Q: What does ML-r2SCAN+rVV10 give for HfTlS<sub>2</sub>(10-11) (space group P-3m1)?
A: The WF is 3.7 eV.

Q: What does ML-r2SCAN+rVV10 with HSE06 band edges give for the trigonal La<sub>2</sub>O<sub>2</sub>S(01-11)/orthorhombic PdP<sub>2</sub>O<sub>6</sub>(010) interface, coincidence cell 2?
A: The VBO (film − the substrate) is 2.2 eV.

Task: estimate the ML-r2SCAN+rVV10 result for the cubic PbS(110)/orthorhombic Ca<sub>2</sub>GeO<sub>4</sub>(100) interface, coincidence cell 2 (remark: this method failed a lab check).
Answer: interface separation energy 0.8 J m-2

Q: What does ML-r2SCAN+rVV10 give for glassy (HfO<sub>2</sub>)<sub>0.558</sub>(Nb<sub>2</sub>O<sub>5</sub>)<sub>0.212</sub>(BaO)<sub>0.23</sub> (remark: a learned potential made the glass)?
A: The dens. is 6.6 g/cc.